Surrogate-model predictions

formula, method, remark, work of separation W_sep [J m⁻²]
hexagonal YB2 (11-20) on a hexagonal ZnO (11-20) substrate, ML-predicted r²SCAN+rVV10, this method failed a lab check: work of separation, 2.55
Fm-3m Cu(100) on R-3m BaSiF6(10-10), ML-predicted r²SCAN+rVV10, this method failed a lab check: work of separation, 0.31
P63/mmc PtSn(10-10) on Pnma PdSi(011), ML-predicted r²SCAN+rVV10, -, 2.27
Pm-3n V3Sb(110) on R-3m KYS2(10-14), ML-predicted r²SCAN+rVV10, this method failed a lab check: work of separation, 1.75
tetragonal HfH2 (101) on a monoclinic Ba2ZnO3 (010) substrate, ML-predicted r²SCAN+rVV10, this method failed a lab check: work of separation, 0.4
orthorhombic CsS (101) on a cubic CsPbBr3 (110) substrate, ML-predicted r²SCAN+rVV10, -, 0.25
cubic Cr (111) on a cubic Sr3SnO (100) substrate, ML-predicted r²SCAN+rVV10, -, 1.8
Cmcm ScGe(001) on Cmcm CsCuO(110), ML-predicted r²SCAN+rVV10, this method failed a lab check: work of separation, 0.48
rhombohedral MoS2 (0001) on a trigonal CaMg2Bi2 (0001) substrate, ML-predicted r²SCAN+rVV10, -, 0.43
hexagonal NbSi2 (0001) on a cubic Ag (110) substrate, ML-predicted r²SCAN+rVV10, -, 2.42
tetragonal NbIr (101) on a cubic RhSi (111) substrate, ML-predicted r²SCAN+rVV10, -, 4.16
orthorhombic PtSi (101) on a monoclinic CaGa4O7 (110) substrate, ML-predicted r²SCAN+rVV10, this method failed a lab check: work of separation, 1.63
Pm-3n Nb3Ge(110) on Im-3m W(110), ML-predicted r²SCAN+rVV10, -, 4.85
cubic ScPt3 (110) on an orthorhombic YGe (010) substrate, ML-predicted r²SCAN+rVV10, -, 4.12
hexagonal Ta2AlC (0001) on a rhombohedral RbDyS2 (0001) substrate, ML-predicted r²SCAN+rVV10, this method failed a lab check: work of separation, 0.39
tetragonal Mo5Ge3 (110) on a rhombohedral AlF3 (11-20) substrate, ML-predicted r²SCAN+rVV10, this method failed a lab check: work of separation, 0.7
hexagonal Sr (10-10) on a hexagonal BeO (11-20) substrate, ML-predicted r²SCAN+rVV10, this method failed a lab check: work of separation, 0.48
rhombohedral PdCoO2 (0001) on a cubic LaH2 (111) substrate, ML-predicted r²SCAN+rVV10, -, 4.94
cubic Ir3Ge7 (100) on a tetragonal Cu2ZnGeTe4 (001) substrate, ML-predicted r²SCAN+rVV10, this method failed a lab check: work of separation, 1.32
cubic ScS (100) on a tetragonal BaHfN2 (001) substrate, ML-predicted r²SCAN+rVV10, this method failed a lab check: work of separation, 0.53
I4/mcm CuAl2(101) on Pnma SrNbO3(100), ML-predicted r²SCAN+rVV10, -, 1.82
La (111)/ZrO2 (−111) (baddeleyite structure) stack, ML-predicted r²SCAN+rVV10, this method failed a lab check: a work of adhesion's change between two substrates, 1.54
cubic LuMg (100) on a rhombohedral CaCN2 (11-20) substrate, ML-predicted r²SCAN+rVV10, this method failed a lab check: work of separation, 1.05
tetragonal Hf2Ge (112) on a cubic LaRh2 (111) substrate, ML-predicted r²SCAN+rVV10, -, 3.89